Within ML-r2SCAN, Pt2PdBa (Pmmn, #59) is found to have an Im ε_inter at ħω = 5 eV of 5.77.

Ir2MgCa2Ge3 (Cm, #8) was studied in ML-r2SCAN, where its Im ε_inter at ħω = 5 eV equals 6.95.

Ag2TeS4 (Pbam, #55) was studied in ML-r2SCAN+rVV10, where its Im ε_inter at ħω = 5 eV equals 5.73.

Within ML-r2SCAN, Sn6Nb7Sc4 (Im-3m, #229) is found to have an Im ε_inter at ħω = 5 eV of 9.1.

Within ML-r2SCAN, CuNiYGe2 (P4/nmm, #129) is found to have an Im ε_inter at ħω = 5 eV of 9.1.

Within ML-r2SCAN, AuNiPt2Sc4 (R-3m, #166) is found to have an Im ε_inter at ħω = 5 eV of 12.2.

Within ML-r2SCAN, Sn4Ir2Y3 (C2/m, #12) is found to have an Im ε_inter at ħω = 5 eV of 9.6.

NiZr6N4 (Cmcm) was studied in ML-r2SCAN, where its Im ε_inter at ħω = 5 eV equals 7.04.

Within ML-r2SCAN+rVV10, Zn3Y4 (Pnna, #52) is found to have an Im ε_inter at ħω = 5 eV of 5.58.

In3La2Si2 (C2/m, #12) was studied in ML-r2SCAN, where its Im ε_inter at ħω = 5 eV equals 7.30.

Within ML-r2SCAN, PdIr4La2As3 (P-1, #2) is found to have an Im ε_inter at ħω = 5 eV of 9.0.

Within ML-r2SCAN, Zn2Mn (P-62m, #189) is found to have an Im ε_inter at ħω = 5 eV of 7.38.

In2FeAg3Te6 (R-3m) was studied in ML-r2SCAN+rVV10, where its Im ε_inter at ħω = 5 eV equals 6.81.

Ba9In2Ge3Bi2Pd11 (P4/mmm, #123) was studied in ML-r2SCAN, where its Im ε_inter at ħω = 5 eV equals 5.46.

Within ML-r2SCAN, Er3Hf4Al4Pd5 (R-3m) is found to have an Im ε_inter at ħω = 5 eV of 8.5.

Al4Rh3Ni (Fmm2, #42) was studied in ML-r2SCAN, where its Im ε_inter at ħω = 5 eV equals 6.63.

AlZn4Rh (I4/mcm, #140) was studied in ML-r2SCAN, where its Im ε_inter at ħω = 5 eV equals 8.04.

LaPt3Zn2 (P6/mmm) was studied in ML-r2SCAN, where its Im ε_inter at ħω = 5 eV equals 6.60.

Within ML-r2SCAN, YCuAl (P-62m) is found to have an Im ε_inter at ħω = 5 eV of 7.25.

Cd5Al5La3Sr2 (P-1, #2) was studied in ML-r2SCAN, where its Im ε_inter at ħω = 5 eV equals 5.13.

GaPd4Sc2La (R-3m, #166) was studied in ML-r2SCAN, where its Im ε_inter at ħω = 5 eV equals 8.6.

Within ML-r2SCAN, IrRu4Ti5 (P4/mmm, #123) is found to have an Im ε_inter at ħω = 5 eV of 14.2.

ZrRhSn (P-62c) was studied in ML-r2SCAN, where its Im ε_inter at ħω = 5 eV equals 11.1.

Within ML-r2SCAN, RhNb2Zr (P4/mmm, #123) is found to have an Im ε_inter at ħω = 5 eV of 13.0.

Ba3Pd7Pt2 (R-3m) was studied in ML-r2SCAN, where its Im ε_inter at ħω = 5 eV equals 6.51.

TlMg8Ca7Li2 (I4/mmm, #139) was studied in ML-r2SCAN, where its Im ε_inter at ħω = 5 eV equals 2.26.

Within ML-r2SCAN, BiAl2Ca8 (C2/m, #12) is found to have an Im ε_inter at ħω = 5 eV of 3.67.

In2Nb12Mn3Te4P3 (P-6m2, #187) was studied in ML-r2SCAN, where its Im ε_inter at ħω = 5 eV equals 10.6.

CaSc2B6Rh9 (I4/mcm) was studied in ML-r2SCAN, where its Im ε_inter at ħω = 5 eV equals 9.2.

Within ML-r2SCAN, Pd2NiB (Pmma, #51) is found to have an Im ε_inter at ħω = 5 eV of 6.41.

IrCo2 (P-3m1, #164) was studied in ML-r2SCAN, where its Im ε_inter at ħω = 5 eV equals 5.99.

Pt4La2SiGe3 (P-4m2, #115) was studied in ML-r2SCAN, where its Im ε_inter at ħω = 5 eV equals 8.49.